Estimates, from a fitted model

Columns: ML-estimated band gap [eV]; ML-estimated thermal conductivity [W/(m K)]; ML-estimated static relative permittivity
P21/m Sr2SnO2S2 | 2.9, 1.7, 11.5
Bi<sub>1.84</sub>In<sub>0.16</sub>Se<sub>3</sub> | 0.61, 0.67, 86
F<sub>10</sub>Lu<sub>3</sub>Na | 10.0, 2.2, 9.3
Cd<sub>3</sub>O<sub>6</sub>S (No. 14) | 4.0, 2.7, 10.3
Br<sub>21</sub>Cd<sub>3</sub>Cs<sub>9</sub>Eu<sub>2</sub> | 2.7, 0.55, 6.7
Ba<sub>2</sub>MnAg<sub>1.86</sub>Se<sub>0.6</sub>S<sub>1.4</sub>O<sub>2</sub> | 1.4, 1.1, 19.4
strontium thioaluminate | 5.0, 2.3, 8.6
K<sub>6</sub>Ta<sub>1.38</sub>Nb<sub>2.62</sub>S<sub>25</sub> | 2.0, 1.0, 9.2
P2S3 | 3.1, 2.9, 7.4
Y<sub>0.99</sub>Eu<sub>0.01</sub>PO<sub>4</sub> | 8.6, 10, 8.1
TaV0.97As0.03O5 | 2.8, 4.4, 21.9
TiS1.9Se0.1 | 0.59, 3.9, 91
O<sub>10</sub>RbY<sub>5</sub> | 2.6, 3.6, 14.1
CaCuHTe (No. 129) | 2.1, 2.2, 13.7
W<sub>0.85</sub>P<sub>0.15</sub>S<sub>2</sub> (No. 194) | 2.1, 38, 10.6
HLaTe | 2.0, 2.9, 17.6
Bi<sub>2</sub>Nb<sub>2</sub>O<sub>9</sub>Sn | 3.1, 1.2, 81
B<sub>2</sub>CsO<sub>6</sub>V | 2.9, 2.4, 8.3
CsZr0.25W1.75O6 | 3.4, 1.5, 25.3
Zn0.9Al0.1P0.1S0.9 | 3.0, 3.7, 9.0
CsO<sub>2</sub>Pr | 4.0, 1.7, 18.3
CsPbI<sub>2.3</sub>Br<sub>0.7</sub> | 2.0, 0.24, 18.2
FeSb<sub>2</sub>Se<sub>10</sub>Sm<sub>4</sub> | 0.68, 0.67, 27.4
Bi<sub>1.75</sub>Sb<sub>0.25</sub>Te<sub>1.5</sub>Se<sub>1.5</sub> | 0.23, 0.75, 124